Estimates from a network trained on simulations for real and hypothetical materials.

Within ML-r2SCAN+rVV10, YInGeS4 (space group P21, No. 4) is found to have a transverse sound speed of 2.08 km/s. Within ML-r²SCAN, huntite-type LuAl3(BO3)4 is found to have a transverse sound speed of 4.57 km/s. Within ML-r2SCAN+rVV10, La6Te3SeS2 (space group C2/m, No. 12) is found to have a transverse sound speed of 2.35 km/s. CaSc4Al5 (space group P4/mmm, No. 123) was studied in ML-r²SCAN, where its transverse sound speed equals 3.64 km/s. Ca9Ni5Ge8 (space group Immm, No. 71) was studied in ML-r²SCAN, where its transverse sound speed equals 2.85 km/s. BaSc2CoGa (space group P4/mmm) was studied in ML-r²SCAN, where its transverse sound speed equals 2.45 km/s. Ca2B2Co4O11 (space group P2/m) was studied in ML-r2SCAN+U, where its transverse sound speed equals 4.47 km/s. Within ML-r²SCAN, Ba2Ag5InSe6 (space group C2/m, No. 12) is found to have a transverse sound speed of 1.63 km/s.